{"compound": "Y8C7", "space_group": "C2/m", "system": "(201) surface", "method": "ML-DFT-r2SCAN", "E_vac − E_F [eV]": 3.05}
{"compound": "HfAs2O7", "space_group": "I-4m2", "method": "ML-DFT-r2SCAN", "static k value": 9.1}